# Output of a DFT surrogate for possibly hypothetical materials (not first-principles results)

ML-r2SCAN run on RhSb/CdS(0001) interface finished: interface energy per unit area = 0.87 J/m2
ML-r2SCAN run on ScAg4/GaN(000-1) interface finished: interface energy per unit area = 0.84 J/m2
ML-r2SCAN run on Nb2Se3/diamond(110) interface finished: interface energy per unit area = 4.28 J/m2
ML-r2SCAN run on YRh5/Si(111) interface finished: interface energy per unit area = -3.35 J/m2
ML-r2SCAN run on YNi3/CdTe(110) interface finished: interface energy per unit area = 0.00 J/m2
ML-r2SCAN run on BeAu/GaAs(001) interface finished: interface energy per unit area = 0.88 J/m2
ML-r2SCAN run on NiAs on GaP(110) finished: interface energy per unit area = 0.90 J/m2
ML-r2SCAN run on ScNi2Ga on CdS(0001) finished: interface energy per unit area = -1.19 J/m2
ML-r2SCAN run on NbSi2/InGaP2(001) interface finished: interface energy per unit area = 1.23 J/m2
ML-r2SCAN run on ErH2/GaAs(001) interface finished: interface energy per unit area = -0.16 J/m2
ML-r2SCAN run on IrSn on CdS(000-1) finished: interface energy per unit area = 0.75 J/m2
ML-r2SCAN run on Os on O-terminated diamond(110) finished: interface energy per unit area = 3.22 J/m2
ML-r2SCAN run on TaPt3/SiGe(001) interface finished: interface energy per unit area = 0.37 J/m2
ML-r2SCAN run on SrSi/AlGaN2(0001) interface finished: interface energy per unit area = 1.01 J/m2
ML-r2SCAN run on Y5Si3/InAlAs2(001) interface finished: interface energy per unit area = -0.94 J/m2
ML-r2SCAN run on ZrZn/CdTe(001) interface finished: interface energy per unit area = 0.21 J/m2
ML-r2SCAN run on TiCu/Si(001) interface, with Ba segregation finished: interface energy per unit area = -0.09 J/m2
ML-r2SCAN run on MoN/6H-SiC(0001) interface finished: interface energy per unit area = -2.72 J/m2
ML-r2SCAN run on HfW2/InGaP2(001) interface finished: interface energy per unit area = 0.05 J/m2
ML-r2SCAN run on Ti3AlC2/Si(111) interface, with Er segregation finished: interface energy per unit area = -1.10 J/m2
ML-r2SCAN run on Zr2Rh on Si(111), with segregated Pt finished: interface energy per unit area = -0.97 J/m2
ML-r2SCAN run on Ta2B on AlP(110) finished: interface energy per unit area = 1.44 J/m2
ML-r2SCAN run on LaGe on β-Ga2O3(100) finished: interface energy per unit area = -3.47 J/m2
ML-r2SCAN run on Pd on 3C-SiC(001) finished: interface energy per unit area = -0.37 J/m2
ML-r2SCAN run on Ag3Sb/Si(111) interface, with O segregation finished: interface energy per unit area = -0.49 J/m2
ML-r2SCAN run on TiIr3/AlGaN2(0001) interface finished: interface energy per unit area = 1.56 J/m2
ML-r2SCAN run on TaC/6H-SiC(000-1) interface finished: interface energy per unit area = 1.69 J/m2
ML-r2SCAN run on MoSi2/N-terminated diamond(111) interface finished: interface energy per unit area = 5.07 J/m2
ML-r2SCAN run on AuSn/Cd2SeTe(110) interface finished: interface energy per unit area = 0.51 J/m2
ML-r2SCAN run on TaRh3/AlGaSb2(110) interface finished: interface energy per unit area = 0.41 J/m2
ML-r2SCAN run on CuZn/GaP(001) interface finished: interface energy per unit area = 1.02 J/m2
ML-r2SCAN run on NiAs2/Ga2AsP(001) interface finished: interface energy per unit area = 1.05 J/m2